These calculated values have been blurred a little, so none is exact.

Approximate r2SCAN+rVV10 with HSE06 band edges predicts the VBO (YNiSb relative to ZrSe2) for F-43m YNiSb(100) on P-3m1 ZrSe2(0001) to be 0.2 eV.
The approximate r2SCAN+rVV10 with HSE06 band edges prediction for the VBO (PbSe relative to InGaSb2) of PbSe(100) (Fm-3m) on top of InGaSb2(100) (P-4m2) [zincblende (110)] is about -1.4 eV.
Within approximate DFT-r2SCAN, the barrier to migration in the [0 0 1] direction for interstitial Ge diffusion in α-quartz silica (q = +2) comes to about 0.05 eV.
Here the charge-state transition level (0/-1) under the CBM for a substitutional Mg impurity neighboring a substitutional P impurity in diamond (carbon) is given by approximate DFT-HSE06 as 2.21 eV.
Within approximate DFT-r2SCAN, the most negative segregation energy for Bi dissolved in Ni at 550 K comes to -1.47 eV.
Evaluating the charge-state transition level (0/-1) under the CBM for a substitutional Al impurity at the Zn site neighboring a Zn vacancy in ZnTe (zinc telluride) (F-43m, No. 216) with approximate DFT-HSE06 gives about 1.35 eV.
For Al on Hf's site next to Si on Hf's site in HfZrO4 (Pc, an ordered alloy) (remark: some electrons of Al_Hf–Si_Hf(-3) may be the host's own), the charge-state transition level (-1/-3) referenced to the VBM at the approximate DFT-r2SCAN level of theory is 4.36 eV.
For a LaPb3(111) (Pm-3m) contact on Li2S(111) (Fm-3m) (remark: this method failed a lab check: a barrier's change between two metals on one substrate), the approximate r2SCAN+rVV10 with HSE06 band edges ΦBp is 2.6 eV.
If approximate DFT-r2SCAN is used for diffusion of Rh-site Ni via Rh vacancies in fcc rhodium, the resulting vacancy formation energy is about 1.9 eV.
For the upper limit of the migration energy for three-dimensional diffusion of interstitial Be diffusion in β-gallium oxide (q = +2), approximate DFT-r2SCAN yields about 1.61 eV.
Approximate DFT-r2SCAN puts the diffusion activation energy Q for diffusion of Co-site Sn via Co vacancies in hcp cobalt at 2.86 eV.
Note that the approximate r2SCAN+rVV10 interfacial work of separation for V5Si3(101) (I4/mcm) on a Sr3SiO5(110) (P4/ncc) substrate (remark: this method failed a lab check: work of separation) is about 1.51 J m⁻².
[approximate DFT-r2SCAN] The solute-vacancy binding energy (positive when binding is favorable) for In migration by the vacancy mechanism in Al (Fm-3m, fcc, on Al's site, paired with a vacancy of Al) is 0.3 eV.
The short answer is that the approximate DFT-r2SCAN maximum saddle-point energy of jumps in which the solute moves for diffusion of Ca-site Be via Ca vacancies in fluorite-type calcium fluoride (q = -2) is about 0.74 eV.
With approximate PBE0, the binding energy for In(Sn)^-1 + Zn(Sn)^-2 ⇌ (In(Sn)-Zn(Sn))^-3 (positive if bound) for a substitutional In impurity at the Sn site neighboring a substitutional Zn impurity at the Sn site in rutile tin dioxide is about -0.70 eV.
